# Learned estimates of DFT results for possibly hypothetical materials (not first-principles results)

ML-r2SCAN+rVV10 predicts that amorphous In2O3–ZnO–Ga2O3 (50 mol% In2O3, 33.3 mol% ZnO, 16.7 mol% Ga2O3) (remark: a learned potential made the glass) has a density ρ of 6.38 g/cc.
ML-r2SCAN+rVV10 gives amorphous Ge5Sb20Se75 (at.%) (remark: a learned potential made the glass) a density ρ of 4.77 g/cc.
ML-r2SCAN+rVV10 gives amorphous (Al2O3)0.449(Y2O3)0.22(SiO2)0.305(B2O3)0.025 (remark: a learned potential made the glass) a density ρ of 3.57 g/cc.
ML-r²SCAN gives amorphous Co57P24Mo19 (remark: a learned potential made the glass) a density ρ of 8.37 g/cc.
ML-r2SCAN+rVV10 predicts that amorphous (Ga2O3)0.389(SnO2)0.542(ZrO2)0.069 (remark: a learned potential made the glass) has a density ρ of 5.92 g/cc.
ML-r2SCAN+rVV10 predicts that amorphous (PbO)0.596(Nb2O5)0.135(HfO2)0.234(Bi2O3)0.035 (remark: a learned potential made the glass) has a density ρ of 7.65 g/cc.
ML-r2SCAN+rVV10 predicts that amorphous Sr41Ta36Ti23 oxide (remark: a learned potential made the glass) has a density ρ of 5.75 g/cc.
ML-r2SCAN+rVV10 predicts that amorphous (HfO2)0.747(P2O5)0.149(SrO)0.103 (remark: a learned potential made the glass) has a density ρ of 6.84 g/cc.
ML-r2SCAN+rVV10 gives amorphous As19Se33S48 (at.%) (remark: a learned potential made the glass) a density ρ of 3.26 g/cc.
ML-r2SCAN+rVV10 gives amorphous (MgO)0.575(Al2O3)0.198(SiO2)0.228 (remark: a learned potential made the glass) a density ρ of 2.93 g/cc.
ML-r²SCAN predicts that amorphous Zr72Ni28 (at.%) (remark: a learned potential made the glass) has a density ρ of 7.00 g/cc.
ML-r2SCAN+rVV10 gives amorphous Sn19Ge32Se49 (at.%) (remark: a learned potential made the glass) a density ρ of 5.13 g/cc.
ML-r2SCAN+rVV10 gives amorphous Ni29Al6Te65 (at.%) (remark: a learned potential made the glass) a density ρ of 5.81 g/cc.
ML-r2SCAN+rVV10 gives amorphous Se83Na17 oxynitride with 59% N (remark: a learned potential made the glass) a density ρ of 3.76 g/cc.
ML-r2SCAN+rVV10 predicts that amorphous Ta52Si48 oxide (remark: a learned potential made the glass) has a density ρ of 5.01 g/cc.
ML-r2SCAN+rVV10 gives amorphous Sb36Si4Te60 (remark: a learned potential made the glass) a density ρ of 5.66 g/cc.
ML-r2SCAN+rVV10 predicts that amorphous (SiO2)0.802(Nb2O5)0.09(La2O3)0.09(Ta2O5)0.018 (remark: a learned potential made the glass) has a density ρ of 3.43 g/cc.
ML-r2SCAN+rVV10 gives amorphous S61Nb26Zr13 oxide (remark: a learned potential made the glass) a density ρ of 3.56 g/cc.
ML-r2SCAN+rVV10 gives amorphous Zn18As7Te75 (at.%) (remark: a learned potential made the glass) a density ρ of 5.55 g/cc.
ML-r2SCAN+rVV10 gives amorphous HfO2–SiO2–SrO (86 mol% HfO2, 7 mol% SiO2, 7 mol% SrO) (remark: a learned potential made the glass) a density ρ of 8.61 g/cc.
ML-r2SCAN+rVV10 gives amorphous B40Ni31Mg29 oxide (remark: a learned potential made the glass) a density ρ of 3.21 g/cc.
ML-r2SCAN+rVV10 gives amorphous (Nb2O5)0.55(TiO2)0.233(SiO2)0.217 (remark: a learned potential made the glass) a density ρ of 3.90 g/cc.
ML-r2SCAN+rVV10 predicts that amorphous Ca41P34Al25 oxynitride with 31% N (remark: a learned potential made the glass) has a density ρ of 2.98 g/cc.
ML-r2SCAN+rVV10 gives amorphous (SiO2)0.56(CaO)0.34(ZrO2)0.1 (remark: a learned potential made the glass) a density ρ of 2.94 g/cc.
ML-r2SCAN+rVV10 gives amorphous (Nb2O5)0.51(Sc2O3)0.49 (remark: a learned potential made the glass) a density ρ of 4.37 g/cc.
ML-r²SCAN gives amorphous Fe60Hf16B24 (at.%) (remark: a learned potential made the glass) a density ρ of 9.20 g/cc.
ML-r2SCAN+rVV10 gives amorphous B35Al25W21Si19 oxide (remark: a learned potential made the glass) a density ρ of 3.29 g/cc.
ML-r2SCAN+rVV10 predicts that amorphous Si0.71Al0.29O1.13N0.48 (remark: a learned potential made the glass) has a density ρ of 2.73 g/cc.
ML-r2SCAN+rVV10 predicts that amorphous Ge7Sb37Te56 (at.%) (remark: a learned potential made the glass) has a density ρ of 5.80 g/cc.
ML-r2SCAN+rVV10 gives amorphous (SiO2)0.802(In2O3)0.198 (remark: a learned potential made the glass) a density ρ of 3.63 g/cc.
ML-r2SCAN+rVV10 predicts that amorphous (Ta2O5)0.575(ZnO)0.22(HfO2)0.205 (remark: a learned potential made the glass) has a density ρ of 7.75 g/cc.
ML-r2SCAN+rVV10 gives amorphous Si33P26Mg22Al19 oxide (remark: a learned potential made the glass) a density ρ of 2.58 g/cc.